Machine-learning estimates, not calculations

rutile TiO2, Ni interstitial with charge +3; estimated r2SCAN; migration barrier: 1.24 eV
α-Al2O3, Ni(i) in the +1 charge state; estimated HSE06; kinetic barrier to long-range diffusion: 2.02 eV
zinc-blende CdTe, interstitial In carrying total charge +1; ML-predicted r2SCAN; long-range migration barrier: 0.88 eV
C, interstitially diffusing Zr in charge state +2, diamond-cubic; ML-estimated r2SCAN; migration barrier: 2.91 eV
zinc-blende ZnSe, In_Zn–V_Zn complex in charge state -1; surrogate r2SCAN; migration enthalpy: 1.53 eV
hafnon, HfSiO4, Sc interstitial, q = +3; ML-estimated r2SCAN; activation energy for migration: 0.73 eV
GaN (P63mc), diffusing F interstitials in the +1 charge state, wurtzite; ML-predicted HSE06; migration energy: 2.2 eV
Si3N4 (P63/m), interstitial Au diffusion, β-phase, charge 0; ML-estimated r2SCAN; migration barrier: 0.26 eV
CoSi2, Cl(Co) diffusing via V(Co), fluorite-type; surrogate r2SCAN; kinetic barrier to long-range diffusion: 2.82 eV
zinc-blende ZnTe, Fe_int [+1]; surrogate r2SCAN; long-range migration barrier: 0.39 eV
HfO2 (Pca21), vacancy-mediated In diffusion, polar orthorhombic, on Hf's site, paired with a vacancy of Hf, charge -5; ML-estimated HSE06; migration barrier: 2.48 eV
SiC (F-43m), substitutional Ta on the Si sublattice diffusing with a Si vacancy with charge -1, 3C; ML-r2SCAN; migration barrier: 4.42 eV